Learned estimates of DFT results for known or invented materials:

## monoclinic CoPd5Se12 [C2/m, #12]
ML-PBEsol+SOC results
phonon-limited resistivity at 300 K: 68 μΩ cm

## cubic TaGa2 [Fd-3m, #227]
ML-PBEsol+SOC results
phonon-limited resistivity at 300 K: 39.3 μΩ cm